Compound; Method; Remark; Interface separation energy [J/m²]
Pd(111)/NiSi(210) (MnP structure) interface; ML-r2SCAN+rVV10; this method failed a lab check; 3.96
Hf(0001)/TiO2(101) (anatase structure) interface; ML-r2SCAN+rVV10; this method failed a lab check; 2.61